Neural-network predictions for real and hypothetical materials (not first-principles results)

ML-DFT (r2SCAN) gives Co1 Mn1 Sn1 in Pnma a ratio of absorption cross-section to particle volume for a small sphere suspended in water at wavelengths of 400 to 700 nm of 14 μm²/μm³.
ML-DFT (r2SCAN) predicts that CoTaWBi in F-43m has a ratio of absorption cross-section to particle volume for a small sphere suspended in water at wavelengths of 400 to 700 nm of 8.1 μm²/μm³.
ML-DFT (r2SCAN) predicts that Ca5 In6 Sc1 in Immm has a ratio of absorption cross-section to particle volume for a small sphere suspended in water at wavelengths of 400 to 700 nm of 20 μm²/μm³.
ML-DFT (r2SCAN) gives Ga1 La2 Ni4 P3 in P-4m2 a ratio of absorption cross-section to particle volume for a small sphere suspended in water at wavelengths of 400 to 700 nm of 16 μm²/μm³.
ML-DFT (r2SCAN) predicts that Ag7Pd10Se5 in C2/m has a ratio of absorption cross-section to particle volume for a small sphere suspended in water at wavelengths of 400 to 700 nm of 18 μm²/μm³.
ML-DFT (r2SCAN) predicts that Y3Co4NiAg2Ge4 in F-43m has a ratio of absorption cross-section to particle volume for a small sphere suspended in water at wavelengths of 400 to 700 nm of 19 μm²/μm³.
ML-DFT (r2SCAN) predicts that Sr2Zr2Zn4Cu3Sn in Immm has a ratio of absorption cross-section to particle volume for a small sphere suspended in water at wavelengths of 400 to 700 nm of 19 μm²/μm³.
ML-DFT (r2SCAN) gives C1 Nb9 Ni9 Sb2 in I4/mmm a ratio of absorption cross-section to particle volume for a small sphere suspended in water at wavelengths of 400 to 700 nm of 12 μm²/μm³.
ML-DFT (r2SCAN) gives Au6 Si16 W9 in I4/mmm a ratio of absorption cross-section to particle volume for a small sphere suspended in water at wavelengths of 400 to 700 nm of 8.7 μm²/μm³.
ML-DFT (r2SCAN) gives Ge1 Ir2 Ni1 Y1 in P4/nmm a ratio of absorption cross-section to particle volume for a small sphere suspended in water at wavelengths of 400 to 700 nm of 14 μm²/μm³.
ML-DFT (r2SCAN) predicts that Au3 Zn1 in C2/m has a ratio of absorption cross-section to particle volume for a small sphere suspended in water at wavelengths of 400 to 700 nm of 25 μm²/μm³.
ML-DFT (r2SCAN) gives As1 S1 Sn5 Te2 in Cm a ratio of absorption cross-section to particle volume for a small sphere suspended in water at wavelengths of 400 to 700 nm of 9 μm²/μm³.
ML-DFT (r2SCAN) predicts that Ba2 Ir1 Mn3 Sb4 in P-4m2 has a ratio of absorption cross-section to particle volume for a small sphere suspended in water at wavelengths of 400 to 700 nm of 15 μm²/μm³.
ML-DFT (r2SCAN) predicts that Cu7 Fe2 Hf3 in P2/m has a ratio of absorption cross-section to particle volume for a small sphere suspended in water at wavelengths of 400 to 700 nm of 15 μm²/μm³.
ML-DFT (r2SCAN) gives LaCu3Si in Cmcm a ratio of absorption cross-section to particle volume for a small sphere suspended in water at wavelengths of 400 to 700 nm of 23 μm²/μm³.
ML-DFT (r2SCAN) predicts that Al1 Ga2 Zn5 in Pbam has a ratio of absorption cross-section to particle volume for a small sphere suspended in water at wavelengths of 400 to 700 nm of 4.7 μm²/μm³.
ML-DFT (r2SCAN) gives Bi2 In2 Pd7 Sn4 Tb6 in P-6m2 a ratio of absorption cross-section to particle volume for a small sphere suspended in water at wavelengths of 400 to 700 nm of 14 μm²/μm³.
ML-DFT (r2SCAN) predicts that Ca2 Ge5 in Cmmm has a ratio of absorption cross-section to particle volume for a small sphere suspended in water at wavelengths of 400 to 700 nm of 17 μm²/μm³.
ML-DFT (r2SCAN) predicts that In1 N2 Ti4 Zn1 in P-6m2 has a ratio of absorption cross-section to particle volume for a small sphere suspended in water at wavelengths of 400 to 700 nm of 15 μm²/μm³.
ML-DFT (r2SCAN) gives Ca2CuGeSi2 in Fmmm a ratio of absorption cross-section to particle volume for a small sphere suspended in water at wavelengths of 400 to 700 nm of 10 μm²/μm³.
ML-DFT (r2SCAN) gives Bi2 Pd1 V1 in Fm-3m a ratio of absorption cross-section to particle volume for a small sphere suspended in water at wavelengths of 400 to 700 nm of 13 μm²/μm³.
ML-DFT (r2SCAN) predicts that Pt3 Rh4 Zr2 in C2/m has a ratio of absorption cross-section to particle volume for a small sphere suspended in water at wavelengths of 400 to 700 nm of 11 μm²/μm³.
ML-DFT (r2SCAN) predicts that Zr6MnGa2 in P-62m has a ratio of absorption cross-section to particle volume for a small sphere suspended in water at wavelengths of 400 to 700 nm of 15 μm²/μm³.
ML-DFT (r2SCAN) predicts that Mg1 Pt1 Zr1 in P63/mmc has a ratio of absorption cross-section to particle volume for a small sphere suspended in water at wavelengths of 400 to 700 nm of 17 μm²/μm³.